1. a-TaO1.383N0.745: ML-r²SCAN (remark: a learned potential made the glass) formation energy per atom (ΔEf) -2.0 eV atom⁻¹
2. CaSnGeO5 (C2/c): ML-HSE predicted bandgap 4.5 eV
3. a-Hf0.56Al0.32Si0.12O1.503N0.225: ML-r2SCAN with HSE06's shift (remark: a learned potential made the glass; this method failed a lab check) predicted Tauc optical gap 4.6 eV
4. scandium titanium oxide Sc2TiO5 (Amm2, no. 38): ML-r²SCAN static dielectric constant κ 19
5. mercury zinc beryllium telluride HgZn2Be2Te5 (C2, no. 5): ML-r2SCAN+rVV10 enthalpy of formation -0.4 eV atom⁻¹
6. Si0.6875Ge0.25Sn0.0625/Si0.75Ge0.21875Sn0.03125 interface, strained to Si0.25Ge0.75 (001): ML-HSE06+SOC (remark: this method failed a lab check) band offset CBM(Si0.75Ge0.21875Sn0.03125) − CBM(Si0.6875Ge0.25Sn0.0625) -0.1 eV
7. Ba4O3F2 (C2/m), Ba and O on each other's sites, charge: 0: ML-r²SCAN formation energy of a close antisite pair 7.4 eV
8. Mg3Hf on a-Al2O3, with 4.5 interfacial O atoms per nm²: ML-r²SCAN (remark: a learned potential made the glass) W_sep (unrelaxed) 2.5 J m-2
9. film of Mg on α-Ga2O3(0001): ML-r2SCAN with HSE06 band edges (remark: this method failed a lab check) Schottky barrier height for electrons -0.2 eV
10. cerium phosphide CeP (Fm-3m, no. 225): ML-r²SCAN enthalpy of formation -1.8 eV atom⁻¹
11. intermetallic HoThCoNi (R-3m, no. 166): ML-r²SCAN plasma frequency 3.6 eV
12. Tl(0001) on VN(001) (rock salt structure): ML-r2SCAN+rVV10 (remark: this method failed a lab check) work of separation 0.9 J m-2
13. a-W18In10Se72: ML-r2SCAN+rVV10 (remark: a learned potential made the glass) formation energy per atom (E_form) -0.4 eV atom⁻¹
14. intermetallic Ba3Rh4Zr13 (Pm-3n, no. 223), neutral Zr-site vacancy (V_Zr), Zr-rich: ML-r²SCAN ΔEf 1.3 eV
15. Pt2PdSn2AlEu3 (P213, no. 198): ML-r²SCAN plasma frequency 1.9 eV
16. a-Sb45Ge27Sn5S23: ML-r2SCAN+rVV10 (remark: a learned potential made the glass) Young modulus 38 GPa
17. CaSnO3/NaSbO3 on KTaO3(001): an ML model of a dielectric-dependent hybrid+SOC (remark: this method failed a lab check) band offset VBM(CaSnO3) − VBM(NaSbO3) -0.1 eV
18. Mg (P63/mmc), dilute Ba solute: ML-r²SCAN solution energy referenced to the solute's elemental chemical potential 1.3 eV
19. amorphous Al35Se34Te31: ML-r2SCAN+rVV10 (remark: a learned potential made the glass) Young modulus 29 GPa
20. a-Sn0.53Si0.47O1.854N0.098: ML-r2SCAN+rVV10 (remark: a learned potential made the glass) Young modulus 89 GPa
21. lithium titanium arsenide Li11TiAs5 (Cm, no. 8): ML-r²SCAN r2SCAN-calculated ε_inf 8
22. Al2BeSiN4 (Pc, no. 7): ML-r²SCAN static dielectric constant κ 8
23. rubidium aluminum sulfide RbAl3S5 (P2/m, no. 10), (101) facet: ML-r²SCAN ionization potential (IP) 5.2 eV
24. CaLaCuTe2O (Cmcm), Cu migration by the interstitial mechanism, charge: 1, path: the easiest: ML-HSE06 on a learned potential's paths migration energy 0.2 eV